crystal	symmetry	case	theory	remark	result
amorphous Mo57W26Si17 oxide	-	-	ML-r2SCAN with HSE06's shift	a learned potential made the glass; this method failed a lab check	predicted band gap energy by the Tauc method 3.98 eV
amorphous SiO₂/HfO₂ stack with an oxide layer whose cations are 50% germanium and 50% yttrium	-	-	ML-r²SCAN	a learned potential made the glass; this method failed a lab check; the HfO2 is largely crystalline	Vt shift -0.190 V
WCr2Pt8	Immm	-	ML-r²SCAN	-	unscreened plasma frequency 2.71 eV
Rb2In7Cu8Ge14P29	P-421m	-	ML-HSE	-	predicted Eg 0.95 eV
Sb₄ScTl₃	P4/mmm	-	ML-PBEsol + SOC	-	electrical resistivity at 300 K 51 μΩ cm
BiCu₃O₆Sr₂	P4/mmm	neutral V_O, oxygen-rich environment	ML-r²SCAN	-	energy of formation 2.53 eV
Ca3Ni6RuSi2	R-3m	-	ML-r²SCAN	-	formation energy -0.38 eV per atom
Cs₂F₆Mg	Fm3̄m	-	ML-r²SCAN	-	formation energy -2.70 eV per atom
(100) F₈K₂Mn₃ surface	Cmmm	-	ML-r2SCAN+U	-	surface energy σ 0.44 J/m²
(010) Ba₂O₇Ta₂ surface	Cmc2₁	-	ML-r2SCAN+rVV10	-	IP 7.07 eV
CaMoB4	Pbam	-	ML-r²SCAN	-	unscreened plasma frequency 1.51 eV
ordered K₁.₅Na₀.₅PO₃F	P3̄m1	-	ML-r²SCAN	-	electronic part of the relative permittivity (εel) 2.18